a-ZnO–WO3–In2O3 (82.1 mol% ZnO, 12.6 mol% WO3, 5.3 mol% In2O3) | ML-r2SCAN with HSE06's shift (remark: a learned potential made the glass; this method failed a lab check) | predicted E_Tauc: 2.97 eV
a-Si0.88Li0.12O1.58N0.16 | ML-r2SCAN with HSE06's shift (remark: a learned potential made the glass; this method failed a lab check) | predicted E_Tauc: 6.55 eV
amorphous Ga8Se71Te21 | ML-r2SCAN with HSE06's shift (remark: a learned potential made the glass; this method failed a lab check) | predicted E_Tauc: 0.96 eV
a-TiO2–SiO2–GeO2–In2O3 (46.1 mol% TiO2, 29.3 mol% SiO2, 19.9 mol% GeO2, 4.7 mol% In2O3) | ML-r2SCAN with HSE06's shift (remark: a learned potential made the glass; this method failed a lab check) | predicted E_Tauc: 4.42 eV
a-Nb2O5–TiO2–La2O3–SiO2 (51.6 mol% Nb2O5, 28.6 mol% TiO2, 7.1 mol% La2O3, 12.7 mol% SiO2) | ML-r2SCAN with HSE06's shift (remark: a learned potential made the glass; this method failed a lab check) | predicted E_Tauc: 4.21 eV
a-Ta2O5–PbO–BaO (38.9 mol% Ta2O5, 56.9 mol% PbO, 4.2 mol% BaO) | ML-r2SCAN with HSE06's shift (remark: a learned potential made the glass; this method failed a lab check) | predicted E_Tauc: 4.04 eV
a-Al2O3–P2O5 (83 mol% Al2O3, 17 mol% P2O5) | ML-r2SCAN with HSE06's shift (remark: a learned potential made the glass; this method failed a lab check) | predicted E_Tauc: 6.08 eV
a-Ge16As42Te31Se11 (at.%) | ML-r2SCAN with HSE06's shift (remark: a learned potential made the glass; this method failed a lab check) | predicted E_Tauc: 0.79 eV
a-Si0.57Zr0.24Al0.19O0.74N0.77 | ML-r2SCAN with HSE06's shift (remark: a learned potential made the glass; this method failed a lab check) | predicted E_Tauc: 3.74 eV
amorphous Ga59As41 oxide | ML-r2SCAN with HSE06's shift (remark: a learned potential made the glass; this method failed a lab check) | predicted E_Tauc: 3.87 eV
amorphous Al61Hf39 oxide | ML-r2SCAN with HSE06's shift (remark: a learned potential made the glass; this method failed a lab check) | predicted E_Tauc: 5.82 eV
amorphous Ti45Si34Al21 oxide | ML-r2SCAN with HSE06's shift (remark: a learned potential made the glass; this method failed a lab check) | predicted E_Tauc: 4.38 eV